Source of all values: a machine-learned model estimating the named method's output, not calculations or measurements. Some random noise has been added.

Method: ML-estimated r2SCAN; property: relaxed separation work (lower of the values for leaving the impurity on the film or on the substrate); structure: RuB2(110) coated with Sn(100), with 3.6 atoms of S per square nanometre at the boundary (remark: not checked against measurements); value: about 0.46 J/m2.
When a defect pair in single-layer WSe2 with substitutional Ti on the W site next to the H-on-Se substitution is treated with ML-estimated HSE06, the pair binding strength (energy by which the neutral pair lies below its separate neutral constituents) is 1.27 eV.
Based on ML-estimated r2SCAN, the segregation energy (dopant energy at the best interface site minus that inside the semiconductor) for one Ge atom in place of a host Si atom at an interface site in the Nb3Sn (relaxed from COD 1523423)/Si(001) stack (remark: an idealized interface) is estimated at 0.1 eV.
Density functional theory with ML-estimated HSE06 puts the E_bind for neutral defects (isolated defects minus complex) for the Al_{i}–Pd_{i} center in diamond cubic silicon (Fd-3m, no. 227) at 1.2 eV.
ML-estimated HSE06 puts the binding energy of the complex for neutral pair from neutral constituents (isolated defects minus complex) for a substitutional Be impurity at the Zr site adjacent to a vacancy on the O sublattice (Be$_{\mathrm{Zr}}$–V$_{\mathrm{O}}$) in ordered Hf$_{0.5}$Zr$_{0.5}$O$_2$ (No. 7, ordered alloy) at 6.1 eV.
For the binding energy (positive if they attract) (between neutral defects) for a vacancy of Sn next to Ta on Sn's site in rutile SnO2 (P42/mnm), the ML-estimated HSE06 value is about 2.83 eV.
Checked the ML-estimated r2SCAN segregation energy (minimum dopant energy over interface sites minus its energy within the semiconductor) for Cr at an interstitial site at the Re/Si(111) interface (remark: an idealized interface) and got -2.25 eV.
The ML-estimated HSE06 data give the binding energy (positive if they attract) (between neutral defects) for Li on Si's site next to interstitial Cl in ZrSiO4 (I41/amd) as 5.7 eV.
The table lists the ML-estimated r2SCAN work of separation (relaxed separated slabs minus the joined interface, per unit area, with the impurity on its preferred side) for the Mg(0001)-on-TiC(001) interface carrying Ti at 5.8 atoms per nm² (remark: not checked against measurements) as 1.86 J/m2.
Turning to the nearest-neighbour pair of one Ru atom adsorbed on the sheet and F substituting for Se in single-layer MoSe2 (remark: all defects neutral), the ML-estimated HSE06 pair binding energy amounts to about 1.85 eV.
ML-estimated r2SCAN+rVV10 puts the interfacial work of separation for a film of Au(111) on Ti-terminated Ti2SC(0001) with N at 12.9 atoms per nm² at the interface (remark: this method has passed no lab check, and failed one on pairs that react) at 0.5 J/m2.
The predicted binding energy (positive if they attract) (between neutral defects) for a complex of C incorporated on the Ge sublattice and the Al interstitial in zinc blende Si₀.₅Ge₀.₅ (No. 216, an ordered alloy), using ML-estimated HSE06, is about 1.7 eV.
The relaxed work of separation (cost per unit area of detaching the film, with the impurity on the more favourable face) obtained with ML-estimated r2SCAN+rVV10 for Sn(100)/YF3(010) with an amount of S equivalent to 3/4 ML between film and substrate (remark: this method failed a lab check: a work of adhesion's change between two substrates) is about 0.3 J/m2.
